Estimated by a model fitted to DFT

Q: What does estimated r2SCAN+rVV10 give for the Hf3Ge(110) (P4_2/n)/GaAs(110) (F-43m) interface (remark: this method failed a lab check: work of separation)?
A: The interfacial work of separation is 3 J/m2.

Task: estimate the estimated r2SCAN+rVV10 result for the Co(111) (Fm-3m)/SrAgP(10-12) (P6_3/mmc) interface (remark: this method failed a lab check: work of separation).
Answer: interfacial work of separation 2.1 J/m2

Task: estimate the estimated r2SCAN+rVV10 result for the NiSi(001) (Pnma)/HfO2(010) (Pbca) interface (remark: this method failed a lab check: work of separation).
Answer: interfacial work of separation 1.7 J/m2

Q: What does estimated r2SCAN+rVV10 give for the CrB(111) (Cmcm)/ZrAl3(001) (I4/mmm) interface?
A: The interfacial work of separation is 3.6 J/m2.

Task: estimate the estimated r2SCAN+rVV10 result for P63/mmc Ru(0001) on Pnma Sr3SiO(100) (remark: this method failed a lab check: work of separation).
Answer: interfacial work of separation 2 J/m2

Q: What does estimated r2SCAN+rVV10 give for P42/mnm RuO2(101) on Pnma Cr3C(001)?
A: The interfacial work of separation is 5.2 J/m2.

Q: What does estimated r2SCAN+rVV10 give for Ce(111) on CaWO4(112) (scheelite structure) (remark: this method failed a lab check: a work of adhesion's change between two substrates)?
A: The interfacial work of separation is 1.4 J/m2.

Q: What does estimated r2SCAN+rVV10 give for the HfN(100) (Fm-3m)/TiAl(001) (P4/mmm) interface?
A: The interfacial work of separation is 3.3 J/m2.